Values estimated by a neural network for known or invented materials (not calculations)

We ran ML-HSE06 on La2O3 (Cm) and found that its electronic permittivity is 4.03.
We ran ML-r²SCAN on crystalline Zr3Sc on amorphous Al2O3 (remark: a learned potential made the glass) and found that its unrelaxed work of separation is 4.22 J/m².
We ran ML-r2SCAN, quasi-harmonic to first order on Ba3Ti2Al2O13 (No. 1) and found that its mean linear thermal expansion at 300 K by r2SCAN is 9.0 10⁻⁶/K.
We ran ML-r2SCAN+rVV10 with HSE06 band edges on cubic ZrO2(111) on cubic IrP3(110), lattice match 2 and found that its valence offset (film less substrate) is -3.93 eV.